crystal & symmetry & system & functional & surface energy γ [J/m^2] \\
\hline
Ta5Co & C2/m & (100) surface & ML-r²SCAN+rVV10 & 3.05 \\